Estimated by a model fitted to DFT

When Pm-3m SmRh(110) on P-4m2 AlInAs2(100) [zincblende (110)] is calculated with ML-estimated r²SCAN+rVV10 (remark: this method failed a lab check: work of separation), the work of separation is 1.97 J/m². We ran ML-estimated r²SCAN+rVV10 on CaMg2Bi2(0001) [P-3m1] grown on NaYS2(0001) [R-3m] and found that its work of separation is 0.58 J/m².